Machine-learning estimates, not calculations

With estimated hybrid DFT (HSE06), we obtain for vanadium hopping between interstitial positions in 4H-SiC (charge state +2) a migration barrier of 3.18 eV.

With estimated DFT (r2SCAN), we obtain for Y hopping between interstitial positions in monoclinic ZrO2 (charge state +3) a migration barrier of 2.18 eV.

With ML-predicted DFT (r2SCAN), we obtain for As hopping between interstitial positions in corundum Al2O3 (charge state +1) a migration barrier of 2.15 eV.

With surrogate DFT (r2SCAN), we obtain for Y migration by the vacancy mechanism in HfO2 (P21/c) (monoclinic, on Hf's site, paired with a vacancy of Hf, charge -5) a migration barrier of 2.76 eV.

With ML-estimated DFT (r2SCAN), we obtain for As hopping between interstitial positions in rutile TiO2 (charge state +3) a migration barrier of 1.16 eV.

Calculations on Mo hopping between interstitial positions in rhombohedral LaAlO3 (charge state +2) with estimated DFT (r2SCAN) yield a migration barrier of 1.61 eV.

Calculations on Mo hopping between interstitial positions in cuprite Cu2O (charge state +2) with estimated DFT (r2SCAN) yield a migration barrier of 1.07 eV.